Surrogate-model predictions

P4/mmm TiAl(101) on Pnna GeAsSe(001) was studied in surrogate r2SCAN+rVV10 (remark: this method failed a lab check: work of separation), where its work of separation equals 1.62 J/m².

Within surrogate r2SCAN+rVV10, Im-3m Mo(111) on P63/mmc Hf(10-10) is found to have a work of separation of 4.46 J/m².

Within surrogate r2SCAN+rVV10, tetragonal Mn2Au(001) deposited on rhombohedral La2GeI2(0001) (remark: this method failed a lab check: work of separation) is found to have a work of separation of 0.42 J/m².

Within surrogate r2SCAN+rVV10, orthorhombic PtO2(010) deposited on trigonal ZrS2(0001) is found to have a work of separation of 1.05 J/m².

Sr(001) bonded to ZrC(110) was studied in surrogate r2SCAN+rVV10 (remark: this method has passed no lab check, and failed one on pairs that react), where its work of separation equals 2.16 J/m².

hexagonal Mg(10-11) deposited on orthorhombic Zn2SnO4(001) [spinel (100)] was studied in surrogate r2SCAN+rVV10 (remark: this method failed a lab check: work of separation), where its work of separation equals 1.77 J/m².

fcc Pd(111) deposited on orthorhombic Zr2Se(100) was studied in surrogate r2SCAN+rVV10, where its work of separation equals 3.22 J/m².

Within surrogate r2SCAN+rVV10, orthorhombic Sc2Se3(001) deposited on trigonal SnSe2(0001) is found to have a work of separation of 0.31 J/m².

cubic V3Sn(100) deposited on orthorhombic antiperovskite Sr3SiO(010) was studied in surrogate r2SCAN+rVV10 (remark: this method failed a lab check: work of separation), where its work of separation equals 1.87 J/m².

hexagonal WC(10-10) deposited on tetragonal MnGa(001) was studied in surrogate r2SCAN+rVV10, where its work of separation equals 5.52 J/m².

Within surrogate r2SCAN+rVV10, body-centered tetragonal In(001) deposited on cubic BaNbO3(100) is found to have a work of separation of 1 J/m².

trigonal SiO2(01-11) deposited on Ruddlesden-Popper Ba2ZrS4(001) was studied in surrogate r2SCAN+rVV10, where its work of separation equals 1.46 J/m².